Predictions of a model fitted to DFT for possibly hypothetical materials (not first-principles results)

- Si4H4Mg6 in Fdd2: ML-r²SCAN+rVV10 cohesive energy (E_coh) 2.87 eV/atom
- K2Sr4Zn5B2Cl4O11 in Pmm2, #25: ML-r2SCAN meta-GGA cohesive energy (E_coh) 4.67 eV/atom
- Mo3AlC2 in P63/mmc: ML-r2SCAN meta-GGA cohesive energy (E_coh) 6.08 eV/atom
- Ba7Ni17As7N8 in C2/m, #12: ML-r2SCAN meta-GGA cohesive energy (E_coh) 4.39 eV/atom
- Mg3Zn7PbO12 in C2/m, #12: ML-r2SCAN meta-GGA cohesive energy (E_coh) 4.13 eV/atom
- NaTaS5 in P21/c, #14: ML-r2SCAN meta-GGA cohesive energy (E_coh) 4.30 eV/atom
- LaAg2GaSi in P4/nmm, #129: ML-r2SCAN meta-GGA cohesive energy (E_coh) 3.89 eV/atom
- SrTeO4 in P21/c, #14: ML-r2SCAN meta-GGA cohesive energy (E_coh) 4.49 eV/atom
- Ca7ZnBiRu2 in R32, #155: ML-r2SCAN meta-GGA cohesive energy (E_coh) 3.04 eV/atom
- Rb2Ni(CN)2 in P42/mnm: ML-r²SCAN+rVV10 cohesive energy (E_coh) 4.81 eV/atom
- Rb2AlNaSb2 in Amm2, #38: ML-r²SCAN+rVV10 cohesive energy (E_coh) 2.55 eV/atom
- AlTaWAsSe2 in P3m1, #156: ML-r²SCAN+rVV10 cohesive energy (E_coh) 5.41 eV/atom
- PbLuAuS3 in Cmcm, #63: ML-r2SCAN meta-GGA cohesive energy (E_coh) 4.38 eV/atom
- C9H13FN6O3 in P-1, #2: ML-r²SCAN+rVV10 cohesive energy (E_coh) 4.66 eV/atom
- Nb2CSb2 in P-3m1, #164: ML-r2SCAN meta-GGA cohesive energy (E_coh) 5.54 eV/atom
- Sr10As2S7 in C2/m, #12: ML-r2SCAN meta-GGA cohesive energy (E_coh) 4.46 eV/atom